Within ML-r2SCAN, Na3YSc2O6 (R3m) is found to have an electron–LO-phonon coupling constant αe of 3.4.

CsGa3O5 (P212121) was studied in ML-r2SCAN, where its electron–LO-phonon coupling constant αe equals 2.7.

Within ML-r2SCAN, BaMg2Cd3O6 (P3m1) is found to have an electron–LO-phonon coupling constant αe of 1.3.

Mg2GaO2(AlO3) (Pbam) was studied in ML-r2SCAN, where its electron–LO-phonon coupling constant αe equals 1.7.